Predictions of a model fitted to DFT for possibly hypothetical materials:

| Compound | Symmetry | Case | Theory | Remark | Result |
|---|---|---|---|---|---|
| ScHf3N2 | P-3m1 | neutral nitrogen vacancy, nitrogen chemical potential at its upper limit | ML-DFT-r2SCAN | - | E_f 4.15 eV |
| K2PdP2 | Cmcm | (110) surface, from the bulk band edges | ML-DFT-HSE06 | - | ionization energy 2.17 eV |
| ordered FeTe0.75Se0.25(010) surface | P2 | - | ML-DFT-r2SCAN | - | surface energy σ 0.22 J m-2 |
| Im-3m Na(110) on Fddd TiSi2(111) | - | - | ML-r2SCAN+rVV10 | this method failed a lab check | work per unit area to separate the interface into two free surfaces 1.16 J m-2 |
| Sn6I2BrF9 | Pc | (101) surface, from the bulk band edges | ML-DFT-HSE06 | - | ionization energy 6.33 eV |
| InAs(110) contacted by ScPd2Ga | - | - | ML-r2SCAN with HSE06 band edges | this method failed a lab check | Schottky barrier Φn -0.57 eV |
| CsGa(SO4)2 | P-3 | neutral Ga vacancy, Ga-rich | ML-r2SCAN+U | - | E_f 11.17 eV |
| ZrNb3Mn8 | Cm | - | ML-DFT-r2SCAN | - | E_f -0.06 eV per atom |
| TaC(100)/GaSe(0001) (P63/mmc) interface | - | - | ML-r2SCAN+rVV10 | this method failed a lab check | work per unit area to separate the interface into two free surfaces 0.49 J m-2 |
| Al(001)/LiTaO3(11−20) interface | - | - | ML-r2SCAN+rVV10 | this method failed a lab check | reversible work per unit area to separate the interface into two free surfaces 1.26 J m-2 |
| AuN2O4F6 | P21/c | - | ML-r2SCAN+rVV10 | - | E_f -0.69 eV per atom |
| Zr8Fe23As2C10 | P-3m1 | - | ML-DFT-r2SCAN | - | plasma frequency ωp 1.31 eV |
| ScZr4Pd5 | P4/mmm | - | ML-DFT-r2SCAN | - | incompressibility 139 GPa |
| NbZn2BO6 | P-1 | - | ML-r2SCANh | - | static relative permittivity 15.0 |
| amorphous Al50P24Co18Si8 alloy | - | - | ML-DFT-r2SCAN | a learned potential made the glass | E_form -0.29 eV per atom |
| Ni3SnTe4(10-14) surface | R-3m | - | ML-r2SCAN+rVV10 | - | surface energy σ 0.47 J m-2 |